Estimates, from a fitted model

For each compound: ML-estimated fundamental gap [electron volts]; ML-estimated thermal conductivity [W/mK]
KNa2SbO3: 3.64 1.53
Ti0.65Ge0.35O2: 3.19 5.9
triclinic Na0.25Li0.75ZnBO3 (P-1, no. 2): 3.44 2.78
EuBiFe2O6: 1.89 3.10
tetragonal Sm2MoO6 (samarium oxymolybdate) (I-42m, no. 121): 3.50 2.65
HfFeS3: 1.02 2.37
tetragonal SrCo0.9Sb0.1O3 (I4/mcm, no. 140): 0.87 2.82
Na0.3K0.7NbSe2O7: 3.79 1.43
orthorhombic BeAg2GeS4 (Pmn2_1, no. 31): 2.83 0.73
Al0.8B0.2As: 1.93 17.0
Cs0.92Rb0.08Cd4In5Te12: 1.41 0.64
KLiSeO4: 5.35 1.61
RbTbZnSe3: 2.46 1.13
Lu0.1Er0.9VO4: 3.73 6.8
La3BaAlSe7: 2.40 0.62
CsZr0.09W1.91O6: 3.09 1.96
Mg4MnS5: 3.48 3.25
TiSO: 1.18 4.63
NaGaSe2: 2.93 1.62
monoclinic NaVSeO5 (P2_1/c, no. 14): 2.55 1.88
ZrO1.9I0.1: 4.85 3.91
Te0.9Se0.1: 0.47 1.25
monoclinic K2Ba3S4 (P2/c, no. 13): 3.49 1.37
BaCaAl3.4Ga0.6O8: 6.09 2.73
HfSn5I12Br6: 2.11 0.386
SrHgSb2S5: 1.88 0.67
MgSnP2: 1.92 7.8
Rb1.8K0.2NaHoF6: 9.80 1.36
Li4.71Ga0.29TeO6: 4.66 2.82
LiPr3(ClO2)2: 5.05 2.17
ZnBi2Se2S2: 1.00 0.75
Zn(NaS)2: 3.56 2.14